# ML estimates for materials that may not exist (not calculations)

When a stack with a mixed oxide of dysprosium (50%) and radium (50%) between amorphous SiO2 and amorphous HfO2 is calculated with ML-DFT (r2SCAN) (remark: a learned potential made the glass; this method failed a lab check; the HfO2 is largely crystalline), the ΔV_th is -0.767 V.

We ran ML-DD-RSH-CAM on Zr_i in TiZr3O8 (P1) (remark: further charges may be stable) and found that its (+/0) donor level above the valence band is 4.63 eV.

We ran ML-r2SCAN+rVV10 with HSE06 band edges on SnS monolayer in contact with Sb(0001) (remark: this method failed a lab check) and found that its Schottky barrier to the conduction band is 1.09 eV.

When O_N in YGe3N5 (Pna21) is calculated with ML-hybrid DFT (HSE06) (remark: further charges may be stable), the (+/0) donor level above the valence band is 3.27 eV.

When a BaHf0.25Ti0.75O3/Ba0.5Sr0.5ZrO3 heterostructure grown on SrZrO3(001) is calculated with an ML model of a dielectric-dependent hybrid + spin-orbit coupling (remark: this method failed a lab check), the VBO (BaHf0.25Ti0.75O3 − Ba0.5Sr0.5ZrO3) is 0.64 eV.

When CoAl(110) on top of antifluorite-structured Li2O(111) is calculated with ML-r2SCAN+rVV10 (remark: this method failed a lab check), the work of separation is 0.55 J/m2.

We ran ML-hybrid DFT (HSE06) on CuAl2Te3Br (P1) and found that its formation energy from the elements is -0.61 eV/atom.

We ran ML-r2SCAN+rVV10 with HSE06 band edges on As_Ge in Be2Ge8H2Se8O (P3) (growth conditions most conducive to defect formation) (remark: further charges may be stable) and found that its defect formation enthalpy with the Fermi energy at midgap is 1.14 eV.

When Ta2CrSbTe2O15 (I41md) is calculated with ML-DFT (r2SCAN), the r2SCAN electronic dielectric constant is 4.69.

When the PtCoO2(0001)/MgF2(100) interface is calculated with ML-r2SCAN+rVV10 (remark: this method failed a lab check), the work of separation is 1.26 J/m2.

When PbI2 monolayer in contact with TiC(100) is calculated with ML-r2SCAN+rVV10 with HSE06 band edges (remark: this method failed a lab check), the Schottky barrier to the conduction band is 0.29 eV.

We ran ML-r2SCAN+U+rVV10 on CaCoCl4 (P-31c) and found that its electron effective mass m* is 34 mₑ.

We ran an ML model of a dielectric-dependent hybrid + spin-orbit coupling on a β-Al1.25In0.5Ga0.25O3/β-Al0.75In0.5Ga0.75O3 heterostructure grown on β-In0.25Ga1.75O3(010) (remark: this method failed a lab check) and found that its VBO (β-Al1.25In0.5Ga0.25O3 − β-Al0.75In0.5Ga0.75O3) is -0.17 eV.

We ran ML-DFT (r2SCAN) on Hf2Pd in contact with N-terminated diamond(001) and found that its interfacial energy σ is 1.28 J/m2.

We ran ML-r2SCAN+rVV10 with HSE06 band edges on MgSe(100) with a hexagonal Si3N4(0001) overlayer and found that its VBO (Si3N4 − MgSe) is -0.26 eV.

We ran an ML model of a dielectric-dependent hybrid + spin-orbit coupling on a BaSnO3/K0.5Ag0.5SbO3 heterostructure grown on CaZr0.75Ti0.25O3(001) (remark: this method failed a lab check) and found that its VBO (BaSnO3 − K0.5Ag0.5SbO3) is -1.06 eV.

We ran ML-r2SCAN with HSE06's shift on amorphous Ti59W41 oxide (remark: a learned potential made the glass; this method failed a lab check) and found that its estimated optical band gap (Tauc) is 4.00 eV.

When AgZnAl (Imm2) is calculated with ML-PBEsol + spin-orbit coupling, the bulk resistivity at room temperature is 7.6 μΩ cm.

When the Cd2In2GeSb4As5Se2 (0001) surface (R32) is calculated with ML-DFT (r2SCAN), the surface energy γ is 0.23 J/m2.

We ran ML-DFT (r2SCAN) on C8H11NO3S2 (P43) and found that its direction-averaged phonon thermal conductivity of the isotopically pure crystal at 300 K from the Boltzmann transport equation with r2SCAN is 1.15 W m⁻¹ K⁻¹.

We ran ML-PBEsol + spin-orbit coupling on MgMn2Cr2In4Ga4 (P-6m2) and found that its bulk resistivity at room temperature is 68 μΩ cm.

When the (001) surface of In2Co3 (I4/mmm) is calculated with ML-DFT (r2SCAN), the E_vac − E_F is 4.01 eV.

When an In0.3125Ga0.6875P/In0.375Al0.625As0.5P0.5 heterostructure grown on In0.3625Ga0.6375As(110) is calculated with ML-HSE06 + spin-orbit coupling (remark: this method failed a lab check), the VBO (In0.3125Ga0.6875P − In0.375Al0.625As0.5P0.5) is 0.18 eV.

We ran ML-DFT (r2SCAN) on a film of Rh3W on amorphous HfO2 (remark: a learned potential made the glass; this method failed a lab check) and found that its effective work function of the metal on the dielectric is 4.43 eV.